These calculated values have been blurred a little, so none is exact.

Method: approximate DFT-HSE06; property: ΔE (interstitial in In₀.₅Ga₀.₅P interior minus main interface site); structure: the fluorine interstitial at the interface between In₀.₅Al₀.₅P and the In₀.₅Ga₀.₅P(001) substrate (1.55 x 10^14 cm^-2); value: 0.7 eV.
The approximate DFT-r2SCAN functional places the ΔE vs. main interface site (Ga site, GaAs atomic layer 8) for Fe incorporated on Al or Ga sites at the AlAs/GaAs(001) heterojunction interface (1.56 x 10^14 cm^-2) at -0.03 eV.
[approximate DFT-r2SCAN] The substitutional impurity energy in the bulk of the germanium, referenced to the principal interfacial site for S_Ge at the GaAs/Ge(001) heterointerface (1.55 x 10^14 cm^-2) is about 0.58 eV.
If you need the interstitial site energy in the bulk-like region of Si, referenced to the main interfacial site for F as an interstitial at the interface of Si0.5Ge0.5 on Si(110) (1.19×10¹⁴ per cm²) (remark: the alloy is an ordered stand-in), approximate DFT-HSE06 gives about 0.06 eV.
The approximate DFT-r2SCAN data give the relative energy (Ge site in the 2nd Ge atomic layer vs. main interface site) for Al in place of Ge or Si at the interface of Ge on Si(110) (1.59×10¹⁴ per cm²) as -0.01 eV.
[approximate DFT-HSE06] The substitutional impurity energy in the bulk of the silicon, referenced to the principal interfacial site for an interfacial Zn_Ge or Zn_Si defect in the Si₀.₅Ge₀.₅/Si(110) heterostructure (1.19 x 10^14 cm^-2) (remark: the alloy is an ordered stand-in) is about 0.50 eV.
The energy of an interstitial at the interface relative to the main interface site obtained with approximate DFT-r2SCAN for the chlorine interstitial at the interface between In₀.₂₅Ga₀.₇₅N and the GaN(0001) substrate (2.85 x 10^14 cm^-2) is about 0.00 eV.
Q: What is the approximate DFT-r2SCAN E(Si site, 6th atomic layer of Si) − E(main interface site) for an interfacial Tl_Ge or Tl_Si defect in the Si₀.₇₅Ge₀.₂₅/Si(001) heterostructure (1.69 x 10^14 cm^-2) (remark: the alloy is an ordered stand-in)? A: 0.15 eV.
According to approximate DFT-HSE06, the ΔE (interstitial in GaAs interior minus main interface site) for the fluorine interstitial at the interface between In₀.₂₅Ga₀.₇₅As and the GaAs(001) substrate (1.56 x 10^14 cm^-2) equals about 0.16 eV.
In approximate DFT-r2SCAN, the energy at the As site in the seventh atomic layer of In₀.₅Ga₀.₅As relative to the main interface site associated with the In₀.₅Al₀.₅As/In₀.₅Ga₀.₅As(001) heterostructure with an interfacial As atom replaced by S (1.44 x 10^14 cm^-2) is 0.03 eV.
